Properties predicted by machine learning for known or invented materials (not first-principles results):

ML-r2SCAN+D3 gives amorphous germanium-arsenic-tellurium-selenium (11 at.% Ge, 7 at.% As, 29 at.% Te and 53 at.% Se) (remark: a learned potential made the glass) a predicted gap without tail states of 1.33 eV.

ML-HSE06 gives amorphous arsenic-antimony-selenium-sulfur (38 at.% As, 19 at.% Sb, 14 at.% Se and 29 at.% S) (remark: a learned potential made the glass) a predicted gap without tail states of 2.02 eV.

ML-r2SCAN predicts that a-Si24Sc6.3Y2.8Ti1.7O65.2 (remark: a learned potential made the glass) has a predicted gap with tail states of 3.76 eV.

ML-r2SCAN+D3 predicts that amorphous germanium-arsenic-sulfur (33 at.% Ge, 6 at.% As and 61 at.% S) (remark: a learned potential made the glass) has a predicted gap without tail states of 2.14 eV.

ML-HSE06 predicts that a-Ga19.8Mg16.1Y11.3O32.7N20.1 (remark: a learned potential made the glass) has a predicted gap with tail states of 3.24 eV.

ML-r2SCAN+D3 predicts that amorphous Sb33Te67 (remark: a learned potential made the glass) has a predicted gap without tail states of 0.89 eV.

ML-HSE06 predicts that amorphous gallium-arsenic-tellurium-sulfur (17 at.% Ga, 28 at.% As, 38 at.% Te and 17 at.% S) (remark: a learned potential made the glass) has a predicted gap without tail states of 1.58 eV.

ML-r2SCAN+D3 predicts that amorphous germanium-silicon-tellurium-selenium-sulfur (60 at.% Ge, 3 at.% Si, 8 at.% Te, 26 at.% Se and 3 at.% S) (remark: a learned potential made the glass) has a predicted gap without tail states of 1.23 eV.

ML-HSE06 gives amorphous Sb22As14Ge13S31Te20 (remark: a learned potential made the glass) a predicted gap without tail states of 1.74 eV.

ML-HSE06 predicts that amorphous arsenic-selenium-sulfur (45 at.% As, 33 at.% Se and 22 at.% S) (remark: a learned potential made the glass) has a predicted gap without tail states of 2.29 eV.

ML-HSE06 gives a-Si21.8Al15.2O56.1N6.9 (remark: a learned potential made the glass) a predicted gap with tail states of 4.94 eV.

ML-r2SCAN predicts that a-Sr18.9Ta15.6Ti2.6O63 (remark: a learned potential made the glass) has a predicted gap with tail states of 3.84 eV.

ML-r2SCAN+D3 predicts that amorphous silicon-antimony-tellurium-selenium-sulfur (22 at.% Si, 4 at.% Sb, 26 at.% Te, 36 at.% Se and 12 at.% S) (remark: a learned potential made the glass) has a predicted gap without tail states of 1.68 eV.

ML-HSE06 gives amorphous arsenic-antimony-selenium (20 at.% As, 7 at.% Sb and 73 at.% Se) (remark: a learned potential made the glass) a predicted gap without tail states of 1.96 eV.

ML-r2SCAN predicts that a-Si17.6Al15.4Ti2.9O64.1 (remark: a learned potential made the glass) has a predicted gap with tail states of 3.17 eV.

ML-r2SCAN+D3 predicts that amorphous germanium-arsenic-tellurium-selenium (19 at.% Ge, 23 at.% As, 27 at.% Te and 31 at.% Se) (remark: a learned potential made the glass) has a predicted gap without tail states of 1.28 eV.